These calculated values have been blurred a little, so none is exact

| formula | symmetry | case | theory | remark | result |
|---|---|---|---|---|---|
| InGaZnO4 | P2/m | Mg_Zn-O_i complex, an ordered alloy | approximate HSE06 | - | binding energy (Fermi level at mid-gap) -0.38 eV |
| wurtzite BeO | P63mc | interstitial H next to interstitial H | approximate HSE06 | - | binding energy for all-neutral constituents 4.33 eV |
| rutile (TiO2) | - | substitutional niobium on the titanium sublattice paired with a vacancy on the oxygen site | approximate HSE06 | sensitive to the host's soft mode; Nb_Ti–v_O(+3) may not be converged | ε(+3/0) referenced to the valence band edge 3.11 eV |
| baddeleyite-type HfO2 | - | H interstitial directly beside Ca at a site normally held by Hf | approximate HSE06 | - | charge transition level (-1/-3) below the conduction band minimum 1.12 eV |
| wurtzite GaN | P63mc | Cd on Ga's site next to Si on Ga's site | approximate HSE06 | - | binding energy associated with Cd_Ga(-1) + Si_Ga(+1) → Cd_Ga–Si_Ga(0) 0.73 eV |
| zinc-blende GaAs | - | gallium in place of one arsenic atom next to a selenium atom occupying an arsenic site | approximate HSE06 | - | binding energy with pair and constituents neutral 1.41 eV |
| β-Si3N4 | - | Hf on Si's site next to Mg on Si's site | approximate HSE06 | - | -1/-2 level, VBM-referenced 1.07 eV |
| hafnon, HfSiO4 | - | Si on Hf's site next to Ti on Hf's site | approximate HSE06 | Si_Hf–Ti_Hf(-4) may not be converged | stabilization energy of the pair in Si_Hf(-2) + Ti_Hf(-2) → Si_Hf–Ti_Hf(-4) -0.54 eV |
| wurtzite AlN | - | Al monovacancy paired with B at a site normally held by Al at nearest-neighbour distance | approximate HSE06 | B_Al–v_Al can rearrange into a lower defect; v_Al can rearrange into a lower defect | association energy for B_Al(0) + v_Al(0) → B_Al–v_Al(0) 0.35 eV |
| quartz-type GeO2 | - | Ge monovacancy as a nearest neighbour of the Si-on-Ge substitution | approximate HSE06 | Si_Ge–v_Ge(0) has rearranged away from the named sites; the host may rearrange around Si_Ge–v_Ge(0); Si_Ge–v_Ge can rearrange into a lower defect; v_Ge can rearrange into a lower defect | neutral-state association energy 0.89 eV |
| bulk hexagonal BN | - | C-on-N substitution and B substituting for N on neighbouring sites | approximate HSE06 | - | energy lowering upon pairing, B_N(0) + C_N(0) → B_N–C_N(0) 0.62 eV |
| diamond | - | B_C-Si_C complex | approximate HSE06 | - | pair binding energy (B_C(-1) + Si_C(0) → B_C–Si_C(-1)) -0.92 eV |
| HfZrO4 | Pc | nearest-neighbor pair of a missing O atom and Mg substituting for Hf, an ordered alloy | approximate HSE06 | - | transition level for 0/-1 relative to the VBM 4.5 eV |
| monoclinic ZrO2 | - | La on Zr's site next to Mg on Zr's site | approximate HSE06 | the host may rearrange around La_Zr–Mg_Zr(+1); a lower state of La_Zr–Mg_Zr(+1) may be missing; the host may rearrange around Mg_Zr(+1) | reaction energy gain for La_Zr(0) + Mg_Zr(+1) → La_Zr–Mg_Zr(+1) 1.32 eV |
| SiC | F-43m | Fe migration by the interstitial mechanism, 3C, charge +2 | approximate r2SCAN | At the highest saddle the closed shell isn't the lowest electronic state; If the spin changes on the way, to 4 unpaired electrons, the barrier in r2SCAN could be as low as 2.76 eV; If the spin changes on the way, to 4 unpaired electrons, the barrier in HSE06 could be as low as 2.55 eV; If the spin changes on the way, to 2 unpaired electrons, the barrier in r2SCAN in the smaller cell could be as low as 2.86 eV | migration barrier (in all three dimensions) 2.97 eV |
| α-quartz SiO2 | - | vacancy on the Si sublattice with an empty O lattice site as its nearest neighbour | approximate HSE06 | - | energy released by the reaction v_O(0) + v_Si(0) → v_O–v_Si(0) 5.17 eV |
| Y3Al5O12 | Ia-3d | migration of interstitial titanium, garnet, charge +2, unpaired electrons: 2 | approximate r2SCAN | - | energy barrier for diffusion (excluding formation) (in all three dimensions) 1.32 eV |
| α-Al2O3 | R-3c | Y_Al-V_O pair | approximate HSE06 | - | energy released by the reaction Y_Al(0) + v_O(+1) → Y_Al–v_O(+1) 1.11 eV |
| cubic Y2O3 | Ia-3 | Ca_Y-Si_Y complex | approximate HSE06 | - | binding energy (positive if they attract) (between neutral defects) 4.82 eV |
| GaP | F-43m | Sc_Ga + V_Ga complex, q = -3, zinc-blende | approximate HSE06 | - | kinetic barrier to long-range diffusion (in all three dimensions) 1.94 eV |
| β-Ga2O3 | - | substitutional S on the O site next to a single Hf atom replacing Ga | approximate HSE06 | Hf_Ga–S_O(+5) may not be converged; the host may rearrange around Hf_Ga–S_O(+5); S_O(+4) may not be converged; the host may rearrange around S_O(+4) | binding energy (positive if they attract) (Fermi level at the host's own trapped hole's level) -1.63 eV |
| Ge-I | - | Sb on Ge's site next to Sn on Ge's site | approximate HSE06 | - | binding energy (positive if they attract) (Sb_Ge(+1) + Sn_Ge(0) → Sb_Ge–Sn_Ge(+1)) 0.01 eV |
| Sc2O3 | Ia-3 | -1 state of N_O bound to a nearest-neighbour O vacancy, bixbyite | approximate HSE06 | - | migration enthalpy (in all three dimensions) 3.56 eV |
| zinc-blende AlAs | - | C_As-V_Al pair | approximate HSE06 | C_As–v_Al can rearrange into a lower defect; v_Al can rearrange into a lower defect | binding energy evaluated at the conduction band's bottom -1.37 eV |
| zinc-blende CdTe | F-43m | vacancy of Cd next to a vacancy of Cd | approximate HSE06 | v_Cd–v_Cd(0) can rearrange into a lower defect; the host may rearrange around v_Cd–v_Cd(0); v_Cd–v_Cd can rearrange into a lower defect | binding energy in the neutral charge state 0.68 eV |
| zinc-blende InP | F-43m | N at a site normally held by P adjacent to an extra H atom between lattice sites | approximate HSE06 | at or just beyond a band edge in HSE06 | transition level below conduction band (0/-1) 0.08 eV |
| diamond cubic Si | Fd-3m | In on Si's site next to In on Si's site | approximate HSE06 | - | fixed-charge binding energy (q = 0) 1.4 eV |
| bixbyite In2O3 | Ia-3 | C_O-F_i pair | approximate HSE06 | C_O–F_i(+2) can rearrange into a lower defect; F_i can rearrange into a lower defect | neutral complex dissociation energy 2.35 eV |